Machine-learning estimates, not calculations

Formula & Space group & System & Method & Result \\
\hline
alpha-GaN & - & complex formed by Sc substituting for Ga and interstitial Cr (Sc$_{Ga}$–Cr$_{i}$) & ML-predicted HSE06 & pair binding energy for neutral pair from neutral constituents (isolated defects minus complex) 0.41 eV \\
zinc-blende GaSb & F-43m & Y on Ga's site next to interstitial Cl & estimated HSE06 & pair binding energy for n-type limit, E$_{F}$ = E$_{c}$ (isolated defects minus complex) 0.32 eV \\
cubic Y2O3 & Ia-3 & B on Y's site next to N on O's site & estimated HSE06 & pair binding energy for (B$_{Y}$–N$_{O}$)$^{+5}$ from B$_{Y}^{+1}$ + N$_{O}^{+4}$ (isolated defects minus complex) 1.95 eV \\
Cu$_{2}$O & Pn$\bar{3}$m & complex formed by Sc substituting for Cu and interstitial Ni (Sc$_{Cu}$–Ni$_{i}$) & ML-estimated HSE06 & pair binding energy for (Sc$_{Cu}$–Ni$_{i}$)$^{+1}$ from Sc$_{Cu}^{+1}$ + Ni$_{i}^{0}$ (isolated defects minus complex) 0.26 eV \\
baddeleyite-type HfO$_{2}$ & - & complex formed by Br substituting for O and interstitial Co (Br$_{O}$–Co$_{i}$) & ML-HSE06 & pair binding energy for (Br$_{O}$–Co$_{i}$)$^{-2}$ from Br$_{O}^{-1}$ + Co$_{i}^{-1}$ (isolated defects minus complex) 0.56 eV \\
4H-CSi & - & complex formed by B substituting for C and Co substituting for C (B$_{C}$–Co$_{C}$) & ML-estimated HSE06 & pair binding energy for (B$_{C}$–Co$_{C}$)$^{-2}$ from B$_{C}^{-1}$ + Co$_{C}^{-1}$ (isolated defects minus complex) -0.27 eV \\
rutile GeO$_{2}$ & P4$_{2}$/mnm & complex formed by Ga substituting for Ge and interstitial C (Ga$_{Ge}$–C$_{i}$) & estimated HSE06 & pair binding energy for neutral pair from neutral constituents (isolated defects minus complex) 3.52 eV \\
wurtzite AlN & P6$_{3}$mc & complex formed by Hf substituting for Al and La substituting for Al (Hf$_{Al}$–La$_{Al}$) & ML-estimated HSE06 & pair binding energy for (Hf$_{Al}$–La$_{Al}$)$^{0}$ from Hf$_{Al}^{0}$ + La$_{Al}^{0}$ (isolated defects minus complex) 0.38 eV \\
2H-Se$_{2}$W & - & complex formed by Al substituting for W and F substituting for Se (Al$_{W}$–F$_{Se}$) & surrogate HSE06 & pair binding energy for neutral pair from neutral constituents (isolated defects minus complex) 2.05 eV \\
hexagonal BN & - & complex formed by C substituting for B and W substituting for B (C$_{B}$–W$_{B}$) & ML-HSE06 & pair binding energy for n-type limit, E$_{F}$ = E$_{c}$ (isolated defects minus complex) 1.24 eV \\
GaInO$_{4}$Zn & P2/m & complex formed by Re substituting for In and Sn substituting for In (Re$_{In}$–Sn$_{In}$), chemically ordered alloy & ML-HSE06 & pair binding energy for (Re$_{In}$–Sn$_{In}$)$^{+1}$ from Re$_{In}^{0}$ + Sn$_{In}^{+1}$ (isolated defects minus complex) -0.05 eV \\
zinc-blende AsGa & F$\bar{4}$3m & complex formed by Ti substituting for Ga and interstitial K (Ti$_{Ga}$–K$_{i}$) & estimated HSE06 & pair binding energy for (Ti$_{Ga}$–K$_{i}$)$^{+1}$ from Ti$_{Ga}^{0}$ + K$_{i}^{+1}$ (isolated defects minus complex) 0.12 eV \\
monoclinic ZrO2 & P21/c & Mg on Zr's site next to interstitial Co & estimated HSE06 & pair binding energy for (Mg$_{Zr}$–Co$_{i}$)$^{-1}$ from Mg$_{Zr}^{-2}$ + Co$_{i}^{+1}$ (isolated defects minus complex) 1.01 eV \\
beta-Si3N4 & P63/m & Be on Si's site next to Li on Si's site & ML-HSE06 & pair binding energy for neutral pair from neutral constituents (isolated defects minus complex) 1.43 eV \\
wurtzite OZn & - & complex formed by Sb substituting for Zn and interstitial Fe (Sb$_{Zn}$–Fe$_{i}$) & surrogate HSE06 & pair binding energy for neutral pair from neutral constituents (isolated defects minus complex) 0.37 eV \\
alpha-quartz SiO2 & P3221 & As on Si's site next to Fe on Si's site & ML-estimated HSE06 & pair binding energy for neutral pair from neutral constituents (isolated defects minus complex) 3.57 eV \\
2H-WS2 & P63/mmc & B on W's site next to Mg on W's site & ML-HSE06 & pair binding energy for neutral pair from neutral constituents (isolated defects minus complex) 1.17 eV \\
corundum (Al$_{2}$O$_{3}$) & - & complex formed by C substituting for Al and interstitial Cu (C$_{Al}$–Cu$_{i}$) & ML-estimated HSE06 & pair binding energy for (C$_{Al}$–Cu$_{i}$)$^{+2}$ from C$_{Al}^{+1}$ + Cu$_{i}^{+1}$ (isolated defects minus complex) 1.23 eV \\
ordered Hf$_{0.5}$Zr$_{0.5}$O$_{2}$ & Pc & complex formed by Si substituting for Hf and interstitial O (Si$_{Hf}$–O$_{i}$), chemically ordered alloy & ML-predicted HSE06 & pair binding energy for (Si$_{Hf}$–O$_{i}$)$^{-3}$ from Si$_{Hf}^{-1}$ + O$_{i}^{-2}$ (isolated defects minus complex) 0.31 eV \\
diamond-cubic Ge & - & complex formed by interstitial Fe and interstitial Li (Fe$_{i}$–Li$_{i}$) & estimated HSE06 & pair binding energy for (Fe$_{i}$–Li$_{i}$)$^{+2}$ from Fe$_{i}^{+1}$ + Li$_{i}^{+1}$ (isolated defects minus complex) -0.11 eV \\
beta-Ga2O3 & C2/m & Cd on Ga's site next to interstitial C & estimated HSE06 & pair binding energy for neutral pair from neutral constituents (isolated defects minus complex) 3.15 eV \\
ZrSiO4 & I41/amd & Al on Zr's site next to Ge on Si's site & ML-predicted HSE06 & pair binding energy for (Al$_{Zr}$–Ge$_{Si}$)$^{-3}$ from Al$_{Zr}^{-1}$ + Ge$_{Si}^{-2}$ (isolated defects minus complex) -0.18 eV \\
diamond cubic Si & Fd$\bar{3}$m & complex formed by Pd at a substitutional site and interstitial Mn (Pd$_{Si}$–Mn$_{i}$) & ML-predicted HSE06 & pair binding energy for p-type limit, E$_{F}$ = E$_{v}$ (isolated defects minus complex) 0.52 eV \\
cubic diamond (C) & - & complex formed by Si at a substitutional site and interstitial Cl (Si$_{C}$–Cl$_{i}$) & ML-HSE06 & pair binding energy for E$_{F}$ = E$_{v}$ + E$_{g}$/2 (isolated defects minus complex) 0.32 eV \\
2H-MoS$_{2}$ & - & complex formed by Na substituting for Mo and Nb substituting for Mo (Na$_{Mo}$–Nb$_{Mo}$) & estimated HSE06 & pair binding energy for (Na$_{Mo}$–Nb$_{Mo}$)$^{0}$ from Na$_{Mo}^{-1}$ + Nb$_{Mo}^{-1}$ + 2 h⁺ (isolated defects minus complex) 0.29 eV \\
CaF$_{2}$ & Fm$\bar{3}$m & complex formed by Sc substituting for Ca and Si substituting for Ca (Sc$_{Ca}$–Si$_{Ca}$) & ML-HSE06 & pair binding energy for (Sc$_{Ca}$–Si$_{Ca}$)$^{-1}$ from Sc$_{Ca}^{0}$ + Si$_{Ca}^{-1}$ (isolated defects minus complex) 1.27 eV \\
bromellite (BeO) & - & complex formed by a Be antisite on the O site and La substituting for Be (Be$_{O}$–La$_{Be}$) & estimated HSE06 & pair binding energy for (Be$_{O}$–La$_{Be}$)$^{-1}$ from Be$_{O}^{-2}$ + La$_{Be}^{+1}$ (isolated defects minus complex) 3.96 eV \\
zinc-blende Si$_{0.5}$Ge$_{0.5}$ & - & complex formed by Sc substituting for Ge and interstitial Li (Sc$_{Ge}$–Li$_{i}$), chemically ordered alloy & ML-predicted HSE06 & pair binding energy for p-type limit, E$_{F}$ = E$_{v}$ (isolated defects minus complex) 0.58 eV \\
periclase (MgO) & - & complex formed by P substituting for O and Ti substituting for Mg (P$_{O}$–Ti$_{Mg}$) & surrogate HSE06 & pair binding energy for (P$_{O}$–Ti$_{Mg}$)$^{+2}$ from P$_{O}^{0}$ + Ti$_{Mg}^{+2}$ (isolated defects minus complex) 0.79 eV \\
bixbyite In$_{2}$O$_{3}$ & Ia$\bar{3}$ & complex formed by Zn substituting for In and interstitial Cl (Zn$_{In}$–Cl$_{i}$) & ML-predicted HSE06 & pair binding energy for (Zn$_{In}$–Cl$_{i}$)$^{+1}$ from Zn$_{In}^{0}$ + Cl$_{i}^{+1}$ (isolated defects minus complex) 0.62 eV \\